Estimates for ideal, clean interfaces

{"compound": "Fm-3m PbS(110) on P63mc BeO(11-20)", "method": "estimated r2SCAN+rVV10", "W_sep [J m⁻²]": 0.38}
{"compound": "aluminum diboride (0001) grown on iron monostannide (101̄0)", "method": "estimated r2SCAN+rVV10", "W_sep [J m⁻²]": 2.57}
{"compound": "Pm-3m CoGa(111) on R32 Ni3Se2(10-11)", "method": "estimated r2SCAN+rVV10", "W_sep [J m⁻²]": 2.14}
{"compound": "B-terminated molybdenum diboride (0001) with a magnesium(0001) overlayer", "method": "estimated r2SCAN+rVV10", "remark": "this method has passed no lab check, and failed one on pairs that react", "W_sep [J m⁻²]": 2.89}